Surrogate-model predictions for possibly hypothetical materials

amorphous Si56B18Zn14Ti12 oxide | ML-r²SCAN (remark: a learned potential made the glass) | static relative permittivity εr 5.43
MgIn–Si(001) interface | ML-r2SCAN with HSE06 band edges (remark: this method failed a lab check) | electron Schottky barrier 0.39 eV
KPtAsS2 (P21, #4) | ML-HSE | estimated VBM–CBM gap 2.47 eV
Ag3SiS4 (I-42m), (114) surface | ML-r²SCAN | E_ads(F) from r2SCAN 0.16 eV
Sr2TiO4(001) [I4/mmm]/Mg2GeO4(110) [Fd-3m] heterojunction | ML-r2SCAN+rVV10 with HSE06 band edges | valence band offset (Sr2TiO4 relative to Mg2GeO4) 1.72 eV
Cr(110) in contact with Ni2B(101) (CuAl2 type) | ML-r2SCAN+rVV10 (remark: this method failed a lab check) | ideal work of separation (W_sep) 4.54 J/m2
BaSnTeIF (P4/nmm, #129), I_i center, defect formation energy minimized over growth conditions | ML-r2SCAN with HSE06 band edges (remark: further charges may be stable) | formation energy with the Fermi level at midgap 2.39 eV
amorphous Al0.65Si0.35O1.368N0.204 | ML-r²SCAN (remark: a learned potential made the glass) | formation energy per atom (ΔEf) -2.76 eV atom⁻¹
Na2RaSiO4 (I-42m, #121) | ML-r²SCAN | ε∞ 2.90
Y2Ir2Zn (Immm, #71) | ML-r²SCAN | B0 129 GPa
InTaO4 (I41/a, #88), temperature: 300 K | ML-r²SCAN | lattice thermal conductivity κl in the absence of isotopic disorder 3.6 W/(m K)
Y2PdZn(001) surface (P4/mmm, #123) | ML-RPBE | RPBE adsorption energy of N -1.95 eV
a-SiO2/(W,Dy)Ox/a-HfO2 (W:Dy = 75:25 in the interlayer) | ML-r²SCAN (remark: a learned potential made the glass; this method failed a lab check; the HfO2 is largely crystalline) | threshold voltage shift -0.201 V
La6ZnGe2S15 (P4/nbm, #125) | ML-r2SCANh | εs 15.1
ReIrSi3 (Pbcn, #60) | ML-r²SCAN | εs 53.1
MgF3N4 (R-3m, #166) | ML-r²SCAN | E_f -1.37 eV atom⁻¹
R-3m Ti5Al2C3(0001) on P21/c ZrO2(110), fit 2 | ML-r2SCAN+rVV10 with HSE06 band edges (remark: this method failed a lab check) | electron Schottky barrier 0.62 eV
Hf2SiC (P63/mmc, #194) | ML-HSE | estimated VBM–CBM gap 0.00 eV
crystalline W3YMn4 on top of Al2O3, interfacial oxygen 2 nm⁻² | ML-r²SCAN (remark: a learned potential made the glass) | rigid work of separation 2.86 J/m2
IrSn2–ZnS(001) interface | ML-r²SCAN | interface energy per unit area 1.08 J/m2
MnAsSe3(0001) surface (P-31m, #162), from the bulk band edges | ML-HSE | VBM depth below vacuum 5.78 eV
Al6PC3N (P1, #1) | ML-r²SCAN (remark: without LO-TO splitting) | highest optical phonon frequency at Γ 800 cm^-1
BaAc2S4(102) surface (I-42d, #122) | an ML model of the study of adsorption in HSE06+D4 (starting from r2SCAN+rVV10's structures) | ΔE_ads(CO) at the HSE06-D4 level -0.59 eV
NdMg2(100) [Fd-3m] on a RbNdO2(10-14) [R-3m] substrate | ML-r2SCAN+rVV10 with HSE06 band edges (remark: this method failed a lab check; 4f levels left out) | electron Schottky barrier 0.76 eV